Approximate values from a learned model for real and hypothetical materials (not simulated directly)

ML-r²SCAN run on Ti2NiIrCu2Al2 [P-4m2] finished: ε_2^inter(0.75 eV) = 20.4